Estimates for ideal, clean interfaces

According to ML-predicted r²SCAN+rVV10, LuIr₂(110) grown on CoPt(101) has a work per unit area to separate the interface into two free surfaces of 3.62 J m-2.
According to ML-predicted r²SCAN+rVV10, CoSi₂(111) grown on Bi₂O₂Se(101) (remark: this method failed a lab check: work of separation) has a work per unit area to separate the interface into two free surfaces of 1.32 J m-2.